Estimated by a model fitted to DFT

At the ML-estimated r2SCAN+rVV10 level, P21 HfZrO4(10-2) [ferroelectric hafnia (210)] on R-3 CaPtF6(01-12) shows an interface separation energy of 1 J/m^2.
According to ML-estimated r2SCAN+rVV10, hexagonal YB2(10-11) deposited on tetragonal NbP(101) has an interface separation energy of 2.7 J/m^2.
According to ML-estimated r2SCAN+rVV10, R-3m Y2C(10-14) on Fm-3m SrF2(111) (remark: this method failed a lab check: work of separation) has an interface separation energy of 0.7 J/m^2.
At the ML-estimated r2SCAN+rVV10 level, fcc Pt(111) deposited on tetragonal CuInS2(101) (remark: this method failed a lab check: work of separation) shows an interface separation energy of 1.7 J/m^2.
At the ML-estimated r2SCAN+rVV10 level, tetragonal YSi2(101) deposited on tetragonal BiOBr(001) (remark: this method failed a lab check: work of separation) shows an interface separation energy of 0.7 J/m^2.
At the ML-estimated r2SCAN+rVV10 level, Ag(001)/YTaO4(−111) (remark: this method failed a lab check: a work of adhesion's change between two substrates) shows a work of interfacial separation per unit area of 0.7 J/m^2.
According to ML-estimated r2SCAN+rVV10, C2/m CuAl(10-1) on P4/mmm NbRu(111) has an interface separation energy of 4.6 J/m^2.
According to ML-estimated r2SCAN+rVV10, I4/mcm Nb5Ge3(211) on P63/mmc Dy(10-10) has an interface separation energy of 3 J/m^2.
According to ML-estimated r2SCAN+rVV10, tetragonal FePd(101) deposited on orthorhombic LaGaO3(110) (remark: this method failed a lab check: work of separation) has an interface separation energy of 1.2 J/m^2.
According to ML-estimated r2SCAN+rVV10, Fm-3m Ca(100) on I4/mmm Y2BiO2(001) has an interface separation energy of 2.5 J/m^2.
According to ML-estimated r2SCAN+rVV10, Pm-3m HoTl(110) on Fm-3m Na2Te(110) (remark: this method failed a lab check: work of separation) has an interface separation energy of 0.9 J/m^2.
According to ML-estimated r2SCAN+rVV10, D03 LaMg3(110) deposited on cubic SrO(100) (remark: this method failed a lab check: work of separation) has an interface separation energy of 0.8 J/m^2.
According to ML-estimated r2SCAN+rVV10, orthorhombic Pd3S(001) deposited on tetragonal ZrO2(001) (remark: this method failed a lab check: work of separation) has an interface separation energy of 1.2 J/m^2.
According to ML-estimated r2SCAN+rVV10, Mo(110)/YTaO4(−111) (remark: this method failed a lab check: a work of adhesion's change between two substrates) has a work of interfacial separation per unit area of 1.7 J/m^2.
At the ML-estimated r2SCAN+rVV10 level, tetragonal CuMnAs(001) deposited on rock-salt KF(100) (remark: this method failed a lab check: work of separation) shows an interface separation energy of 0.5 J/m^2.
At the ML-estimated r2SCAN+rVV10 level, Pm-3n Mo3Ga(111) on Fm-3m PtIn2(111) shows an interface separation energy of 2.8 J/m^2.
At the ML-estimated r2SCAN+rVV10 level, Ni(001) on YAlO3(001) (orthorhombic perovskite structure) (remark: this method failed a lab check: a work of adhesion's change between two substrates) shows a work of interfacial separation per unit area of 1.8 J/m^2.
According to ML-estimated r2SCAN+rVV10, tetragonal TaAs(103) deposited on bcc V(100) has an interface separation energy of 3.6 J/m^2.
According to ML-estimated r2SCAN+rVV10, Pm-3m RuAl(100) on Pmn21 Cu2ZnSiS4(010) (remark: this method failed a lab check: work of separation) has an interface separation energy of 2.4 J/m^2.
According to ML-estimated r2SCAN+rVV10, orthorhombic PtGe2(010) deposited on cubic CdTe(110) (remark: this method failed a lab check: work of separation) has an interface separation energy of 0.7 J/m^2.
According to ML-estimated r2SCAN+rVV10, Ce(001)/V-terminated VB2(0001) (remark: this method has passed no lab check, and failed one on pairs that react) has a work of interfacial separation per unit area of 3.2 J/m^2.
According to ML-estimated r2SCAN+rVV10, columbite MgNb2O6(100) deposited on perovskite LaRhO3(110) has an interface separation energy of 2.6 J/m^2.
At the ML-estimated r2SCAN+rVV10 level, monoclinic LaTaO4(001) deposited on palmierite-type Sr3V2O8(01-12) shows an interface separation energy of 1.9 J/m^2.
At the ML-estimated r2SCAN+rVV10 level, hexagonal Ru(10-11) deposited on cementite-type Cr3C(001) shows an interface separation energy of 6.1 J/m^2.
At the ML-estimated r2SCAN+rVV10 level, hexagonal Ti2GaC(0001) deposited on hexagonal AlN(0001)B (remark: this method failed a lab check: work of separation) shows an interface separation energy of 4.8 J/m^2.
At the ML-estimated r2SCAN+rVV10 level, Fddd TiSi2(001) on P42/mnm TaO2(100) shows an interface separation energy of 1.9 J/m^2.
At the ML-estimated r2SCAN+rVV10 level, half-Heusler LiAlSi(100) deposited on rock-salt MgO(100) shows an interface separation energy of 1 J/m^2.
According to ML-estimated r2SCAN+rVV10, Fm-3m Pb(100) on Pm-3m TbMg(100) has an interface separation energy of 2 J/m^2.
At the ML-estimated r2SCAN+rVV10 level, Os(0001)/LaScO3(010) (remark: this method failed a lab check: a work of adhesion's change between two substrates) shows a work of interfacial separation per unit area of 1.5 J/m^2.
According to ML-estimated r2SCAN+rVV10, tetragonal Pr2O2Te(103) deposited on hexagonal SrP(10-10) has an interface separation energy of 1 J/m^2.
At the ML-estimated r2SCAN+rVV10 level, tetragonal CdSnAs2(100) deposited on cubic MgRh2O4(100) shows an interface separation energy of 2.4 J/m^2.
At the ML-estimated r2SCAN+rVV10 level, bcc Ta(100) deposited on C40 NbGe2(10-10) shows an interface separation energy of 4.2 J/m^2.